amorphous Al69Ta25P6 oxide / ML-r²SCAN (remark: a learned potential made the glass) / total dielectric constant (electronic + ionic) 10.1